Surrogate-model predictions

Nb5Si3(110)/PdGa(110) / estimated r2SCAN+rVV10 / work of separation: 3.69 J m-2